Estimates, from a fitted model

Columns: ML-estimated atomic volume [Å³]; ML-estimated Debye temperature Θ_D [K]; ML-estimated coefficient of thermal conductivity [W/m·K]; ML-estimated T_m [K]
V$_6$C$_5$O | 9.36 776 19.9 2522
Cu$_9$Ag$_6$P$_8$O$_{32}$ | 11.50 359 1.90 1096
Bi$_2$Sc$_2$In$_2$O$_9$ (bismuth scandium indium oxide) | 13.53 384 2.42 1678
C$_8$H$_2$F$_4$Na$_2$O$_6$Pb | 12.39 251 1.56 638
Mn$_6$V$_{16}$Si$_7$ (manganese vanadium silicide) | 12.82 550 10.7 1925
SrTiSeO6 | 13.12 441 3.30 1486
Mo-Nb compound Mo$_{0.75}$Nb$_{0.25}$ | 16.02 427 118 2601
I4/mmm Tb3Ni2N3O2 | 12.87 359 4.05 1883
ZrNa$_3$B$_6$IO$_{12}$ | 13.15 431 2.19 1271
RbGeSeO$_4$F | 15.75 304 1.48 951
Zn$_2$PdO$_4$ (zinc palladium oxide) | 11.04 416 5.9 1528
In7Ni2Te2 | 23.4 195 24.8 820
CrP$_2$H$_5$O$_7$ | 10.55 405 2.36 698
Li$_6$HfW$_5$O$_{20}$ (lithium hafnium tungsten oxide) | 12.12 371 1.95 1231
HoRe$_2$As$_2$ (holmium rhenium arsenide) | 17.74 281 8.7 2132
SrIrF$_6$ (strontium iridium fluoride) | 13.44 257 1.59 873
Na3Pt2S4 | 20.4 219 1.81 1026
R-3 CuTeS$_2$ | 21.8 240 2.02 726
Na$_{0.92}$K$_{0.08}$ScS$_2$ (sodium potassium scandium sulfide) (R-3m) | 20.2 404 3.76 1758
Yb11Si10 | 21.6 281 10.8 1674
Nd$_2$Cd$_3$Si$_6$ (neodymium cadmium silicide) | 20.6 321 15.2 1222
HgCr$_2$Te$_{0.15}$Se$_{3.85}$ | 22.3 198 1.51 1313
Al$_2$BaGe$_3$N$_4$O$_4$ | 14.16 462 3.95 1762
Te$_7$H$_6$AuO$_2$F | 19.18 167 0.84 571